Task: estimate the ML-DFT (r2SCAN) result for In6N11Y8Zr3 (space group #115).
Answer: formation energy -1.49 eV per atom

Task: estimate the ML-DFT (r2SCAN) result for Ca6Cu3Ge14Mn3 (space group #107).
Answer: formation energy -0.36 eV per atom

Q: What does ML-r2SCAN+rVV10 give for PdTe2S (space group Immm)?
A: The formation energy is -0.15 eV per atom.

Q: What does ML-DFT (r2SCAN) give for S5W2Y5 (space group #139)?
A: The formation energy is -1.65 eV per atom.